Rough figures, taken from calculations and perturbed at random.

Question: For amorphous HfO2 with a Re3Zr overlayer (remark: a learned potential made the glass), what is the work of separation W_sep without relaxation in approximate r2SCAN meta-GGA? Answer: about 2.80 J m⁻².
Note that the approximate HSE06 + spin-orbit coupling conduction band offset Ec(second layer) − Ec(first layer) for the interface of Hg0.0625Zn0.9375Se0.1875Te0.8125 with In0.375Al0.625P0.125Sb0.875, strained to InAs (110) (remark: this method failed a lab check: barrier for electrons) is about 0.0 eV.
In approximate r²SCAN+rVV10 with HSE06 band edges, the valence band offset Ev(bottom layer) − Ev(top layer) associated with CH on MoSi2N4 (remark: this method failed a lab check: barrier for holes) is -0.81 eV.
Checked the approximate HSE06 hybrid DFT E_bind (positive if bound) for neutral pair from neutral constituents for Sb on Si's site next to Sn on Si's site in diamond cubic Si (Fd-3m) and got about 0.22 eV.
For reference, the approximate r²SCAN+rVV10 with HSE06 band edges valence band offset Ev(bottom layer) − Ev(top layer) for MgAl2S4/ZrNCl bilayer (remark: this method failed a lab check: barrier for holes) is about -1.4 eV.
Note on the indium atom replacing silicon at film site 10, with 5 titanium and 3 silicon neighbours, in wide sample 6 of an amorphous Ti0.50Si0.50 contact to silicon: segregation energy ΔE_seg vs. bulk with approximate r²SCAN (Ansatz, unrelaxed, k points: 3, spin orbit: False) is -0.43 eV.
